Surrogate-model predictions

compound, symmetry, case, functional, result
4H-SiC, P6₃mc, copper–sulfur defect pair (CuC–SC), ML-HSE06, "binding energy of the complex (Cu_C (q = -1) + S_C (q = +2) → (Cu_C–S_C) (q = +1), positive means attraction) 1.26 eV"
alpha-GaN, -, silver–yttrium defect pair (AgGa–YGa), ML-HSE06, "binding energy of the complex (Ag_Ga (q = -2) + Y_Ga (q = 0) → (Ag_Ga–Y_Ga) (q = -2), positive means attraction) 0.09 eV"
polar orthorhombic HfO₂, Pca2₁, cobalt–hydrogen defect pair (Coᵢ–Hᵢ), estimated HSE06, "binding energy of the complex (neutral pair from neutral constituents, positive means attraction) 2.33 eV"